Neural-network predictions for possibly hypothetical materials (not first-principles results):

formula	symmetry	theory	cohesive energy with spin-orbit coupling [eV/atom]
Mg8Pd2Cu	Immm, no. 71	ML-r²SCAN	2.7